ML estimates for known or invented materials.

Calculations on monolayer PtSe2 on TaC(100) with ML-r2SCAN+rVV10 with HSE06 band edges (remark: this method failed a lab check) yield an n-type SBH of 0.6 eV.